Estimated by a model fitted to DFT

## In(001) on Co2MnGa(100)
ML-predicted r2SCAN+rVV10 results
work of interfacial separation: 2.74 J/m^2

## PdGa(110) on NiS(11-20)
ML-predicted r2SCAN+rVV10 results
work of interfacial separation: 1.47 J/m^2